Estimated by a model fitted to DFT

ML-estimated r2SCAN+rVV10 gives P2/c GdTaO4(11-1) on Fm-3m CaO(100) a work of separation (WoS) of 1.1 J/m².
ML-estimated r2SCAN+rVV10 predicts that P63/mmc Dy(0001) on Fm-3m HfN(100) has a work of separation (WoS) of 2.47 J/m².
ML-estimated r2SCAN+rVV10 gives Pm-3m MgAu(110) on F-43m CdTe(110) (remark: this method failed a lab check: work of separation) a work of separation (WoS) of 0.9 J/m².
ML-estimated r2SCAN+rVV10 gives InSb(100) (F-43m) with a PtTe(0001) (R-3m) overlayer (remark: this method failed a lab check: work of separation) a work of separation (WoS) of 0.43 J/m².
ML-estimated r2SCAN+rVV10 predicts that Cmcm ZrSi2(010) on I4/mmm TiAl3(112) has a work of separation (WoS) of 3.54 J/m².
ML-estimated r2SCAN+rVV10 gives Pm-3m ScPd3(100) on I4/mcm Hf2Si(001) a work of separation (WoS) of 4.78 J/m².
ML-estimated r2SCAN+rVV10 gives Mo3Te4(01-12) (R-3) with a VN(100) (Fm-3m) overlayer a work of separation (WoS) of 0.59 J/m².
ML-estimated r2SCAN+rVV10 gives P4/mbm YB4(001) on Pm-3n Nb3Ge(100) a work of separation (WoS) of 4.53 J/m².
ML-estimated r2SCAN+rVV10 predicts that BaSnF6(10-10) (R-3) with a TaON(100) (P21/c) overlayer has a work of separation (WoS) of 1.2 J/m².
ML-estimated r2SCAN+rVV10 predicts that Fm-3m Th(100) on Pm-3n V3Sb(111) has a work of separation (WoS) of 3.13 J/m².
ML-estimated r2SCAN+rVV10 gives Fd-3m HfW2(100) on Cmcm ScGe(111) a work of separation (WoS) of 3.85 J/m².
ML-estimated r2SCAN+rVV10 gives YSi2(11-20) (P6/mmm) with a NbN(10-11) (P-6m2) overlayer a work of separation (WoS) of 2.82 J/m².
ML-estimated r2SCAN+rVV10 predicts that P63/mmc Mg(0001) on P63/mmc NiSb(10-11) has a work of separation (WoS) of 1.98 J/m².
ML-estimated r2SCAN+rVV10 predicts that Fd-3m YNi2(100) on C2/c BiVO4(010) (remark: this method failed a lab check: work of separation) has a work of separation (WoS) of 2.25 J/m².
ML-estimated r2SCAN+rVV10 predicts that Cr3C(011) (Pnma) with a ScPt3(100) (Pm-3m) overlayer has a work of separation (WoS) of 4.61 J/m².
ML-estimated r2SCAN+rVV10 gives Cu2ZnGeTe4(001) (I-4) with a CdSnAs2(100) (I-42d) overlayer a work of separation (WoS) of 0.73 J/m².